Machine-learning estimates, not calculations

Q: What does ML-estimated r2SCAN+rVV10 give for R-3m RbLuO2(0001) on Fm-3m Li2Te(111)?
A: The work of separation (WoS) is 0.19 J m⁻².